Approximate values: calculated results with some random noise added.

We consider the vacancy-calcium pair (V_N–Ca_Al) in aluminum nitride, for which the approximate HSE06 hybrid DFT transition level above valence band (+2/+1) is about 1.58 eV.
Going by approximate r2SCAN meta-GGA, the transition level above valence band (-2/-4) for Mg on Hf's site next to a vacancy of O in HfZrO4 (Pc, an ordered alloy) should be 4.5 eV.
When the beryllium-aluminum pair (Be_Si–Al_Si) in 4H-silicon carbide (#186) is treated with approximate r2SCAN meta-GGA, the transition level above valence band (-2/-3) is 1.7 eV.
Here the transition level above valence band (-1/-3) for C on O's site next to interstitial F in monoclinic ZrO2 (P21/c) (remark: C_O–F_i(-1) can rearrange into a lower defect; the host may rearrange around C_O–F_i(-1); C_O–F_i can rearrange into a lower defect) is given by approximate PBE0 as about 4.45 eV.
Q: What is the approximate HSE06 hybrid DFT transition level above valence band (-2/-3) for an aluminum vacancy (V_Al) in aluminum arsenide (remark: v_Al can rearrange into a lower defect)? A: about 1.65 eV.
The value we adopt for the approximate PBE0 transition level above valence band (0/-1) of the silicon-carbon pair (Si_B–C_B) in cubic boron nitride (#216) (remark: at or just beyond a band edge in HSE06) is about 6.21 eV.
For Be on B's site next to a vacancy of N in BN (F-43m), approximate HSE06 hybrid DFT gives the transition level above valence band (+1/0) as 1.36 eV.
The transition level above valence band (0/-2) obtained with approximate r2SCAN meta-GGA for the oxygen-magnesium pair (O_N–Mg_Al) in aluminum nitride (remark: at or just beyond a band edge in HSE06) is 5.38 eV.
For the nitrogen-magnesium pair (N_O–Mg_Al) in rhombohedral lanthanum aluminate (#167), approximate HSE06 hybrid DFT gives the transition level above valence band (-1/-2) as about 1.71 eV.
Approximate r2SCAN meta-GGA | Ag on Si's site in diamond cubic Si (Fd-3m) | transition level above valence band (+1/0) | about 0.0 eV
The transition level above valence band (+4/+1) that approximate PBE0 assigns to N on O's site next to Y on Zr's site in ZrSiO4 (I41/amd) (remark: N_O–Y_Zr(+4) may not be converged; the host may rearrange around N_O–Y_Zr(+1); the host may rearrange around N_O–Y_Zr(+4)) is about 2.02 eV.
Modelling N on O's site next to S on O's site in wurtzite ZnO (P63mc) (remark: N_O–S_O can rearrange into a lower defect) with approximate PBE0, one finds that the transition level above valence band (0/-1) is about 2.18 eV.
System: the indium-carbon pair (In_Ga–C_N) in gallium nitride; functional: approximate r2SCAN meta-GGA; transition level above valence band (0/-1): 0.67 eV.
We consider the sodium-nitrogen pair (Na_Zn–N_O) in zinc oxide, for which the approximate HSE06 hybrid DFT transition level above valence band (+2/-1) is 1.3 eV.
With exchange and correlation described by approximate PBE0, the transition level above valence band (+1/0) for the yttrium-strontium pair (Y_Zr–Sr_Hf) in monoclinic ordered Hf0.5Zr0.5O2 (#7, ordered alloy) (remark: the host may rearrange around Sr_Hf–Y_Zr(+1); the host may rearrange around Sr_Hf–Y_Zr(0)) is about 1.2 eV.
Result for B on Si's site next to B on Si's site in Si2N2O (Cmc21), approximate r2SCAN meta-GGA level, transition level above valence band (-1/-2): 1.7 eV.
In the case of Mg on Si's site next to Sn on Si's site in alpha-quartz SiO2 (P3221) (remark: the host may rearrange around Mg_Si–Sn_Si(+2); the host may rearrange around Mg_Si–Sn_Si(0)), the transition level above valence band (+2/0) from approximate r2SCAN meta-GGA is about -0.1 eV.
The transition level above valence band (-1/-2) that approximate HSE06 hybrid DFT assigns to the vacancy-titanium pair (V_Si–Ti_Si) in 4H-silicon carbide (remark: Ti_Si–v_Si(-1) can rearrange into a lower defect; Ti_Si–v_Si can rearrange into a lower defect) is 2.35 eV.
